1. Cs2BaF4 in I4/mmm: ML-r2SCAN εs 9.7
2. orthorhombic As₃Ca₂Pd₃ in Immm: ML-r2SCAN ΔHf -0.89 eV per atom
3. orthorhombic As₂Eu₃S(011) slab in Immm: ML-r2SCAN+rVV10 E_vac − EF 3.17 eV
4. triclinic C₁₆H₁₂CoAs₈ in P-1: ML-r2SCAN+rVV10 and HSE06 εs 5.11
5. BiAlO₃/Sr₀.₅Pb₀.₅HfO₃ interface grown on SrTiO₃(001): an ML model of a dielectric-dependent hybrid + spin-orbit coupling (remark: this method failed a lab check) barrier height for electrons going from the first layer to the second layer 1.47 eV
6. β-In₀.₅Ga₁.₅O₃/β-AlGaO₃ interface grown on β-AlGaO₃(010): an ML model of a dielectric-dependent hybrid + spin-orbit coupling (remark: this method failed a lab check) barrier height for electrons going from the first layer to the second layer 1.75 eV
7. stack with a mixed oxide of tantalum (50%) and molybdenum (50%) between amorphous SiO₂ and amorphous HfO₂: ML-r2SCAN (remark: a learned potential made the glass; this method failed a lab check; the HfO2 is largely crystalline) shift in threshold voltage -0.289 V
8. As in R-3m, dilute Y solute: ML-r2SCAN+rVV10 solution energy referenced to the solute's elemental chemical potential -1.21 eV
9. CaLa2N in R3m: ML-r2SCAN electron-phonon resistivity at 300 K 79 μΩ-cm
10. Mo₂N(100) (I4₁/amd) on top of La₂TiO₅(100) (Pnma), coincidence cell 2: ML-r2SCAN+rVV10 (remark: this method failed a lab check) work of separation W_sep 1.62 J/m2
11. monoclinic InKS₄Zr(100) slab in P2: ML-r2SCAN+rVV10 ionisation energy 4.78 eV
12. PtCoO₂(0001) (R-3m) on a Zr₂N₂S(0001) (P6₃/mmc) substrate: ML-r2SCAN+rVV10 with HSE06 band edges (remark: this method failed a lab check) n-type SBH 0.20 eV
13. In₀.₁₈₇₅Al₀.₁₂₅Ga₀.₆₈₇₅As/In₀.₆₂₅Al₀.₁₂₅Ga₀.₂₅As₀.₃₇₅P₀.₆₂₅ interface grown on GaAs₀.₈₁₂₅P₀.₁₈₇₅(001): ML-HSE06 + spin-orbit coupling (remark: this method failed a lab check) barrier height for holes going from the first layer to the second layer 0.24 eV
14. non-crystalline 95.8HfO₂-4.2Lu₂O₃ (mol%): ML-r2SCAN+rVV10 (remark: a learned potential made the glass) mass density (ρ) 9.51 g/cc
15. K3NpO2F5 in I41/amd: ML-r2SCAN effective mass of electrons 26.4 m_0
16. Tl(0001)/MgF₂(110) interface: ML-r2SCAN+rVV10 with HSE06 band edges n-type SBH 2.09 eV
17. non-crystalline B₃₅C₁₀N₂₂H₃₃ (2.002 g/cm3): ML-r2SCAN+rVV10 (remark: a learned potential made the glass) ΔEf -0.38 eV per atom
18. tetragonal AuGa₂PdSr(103) slab in P4/nmm: ML-r2SCAN E_vac − EF 3.66 eV
19. monoclinic AgI₄Lu(100) slab in P2/c: ML-r2SCAN+rVV10 ionisation energy 6.39 eV
20. NbOF₃ bilayer: ML-r2SCAN+rVV10 (remark: this method failed a lab check) ideal work of separation 0.341 J/m2
21. β-Ga₂O₃(-201) contacted by VNi₂Ga: ML-r2SCAN with HSE06 band edges (remark: this method failed a lab check) n-type SBH 0.24 eV
22. a-Si₀.₇Be₀.₃O₁.₇ on a GaN substrate: ML-r2SCAN with hybrid band edges (remark: a learned potential made the glass; this method failed a lab check) conduction band offset (CBO, the insulator relative to the semiconductor) 4.10 eV
23. tetragonal Sc₃W(103) slab in P4/mmm: ML-r2SCAN E_vac − EF 3.41 eV
24. Rb5PdAuO2 in P4/mmm, neutral O vacancy, O-rich: ML-r2SCAN formation enthalpy 3.17 eV
25. orthorhombic BaGa₃Pd in I2₁2₁2₁: ML-r2SCAN estimated electronic band gap 0.00 eV
26. orthorhombic Ca₃Ga₁₁(013) slab in Immm: ML-RPBE ΔE_ads(OH) at the RPBE level -0.93 eV
27. tetragonal AgCaYZn in P4mm: ML-r2SCAN bulk modulus 51.2 GPa
28. NdVAsO in P4/nmm: ML-r2SCAN electron-phonon resistivity at 300 K 67 μΩ-cm
29. triclinic Ca₉Hf₃N₈Pd₂(100) slab in P1: an ML model of the study of adsorption in HSE06 (starting from r2SCAN's structures) adsorption energy E_ads of H₂O calculated with the HSE06 hybrid functional -1.00 eV
30. crystalline TiAlN₂–a-ZrO₂ interface, interfacial oxygen 2 nm⁻²: ML-r2SCAN (remark: a learned potential made the glass; this method failed a lab check) effective work function 3.81 eV
31. crystalline OsTiN2 on amorphous Al2O3 with 7 O/nm² between them: ML-r2SCAN (remark: a learned potential made the glass; this method failed a lab check) effective work function 5.96 eV
32. TlErS₂(0001) (R-3m) on top of La₂O₂S(0001) (P-3m1): ML-r2SCAN+rVV10 (remark: this method failed a lab check) work of separation W_sep 0.25 J/m2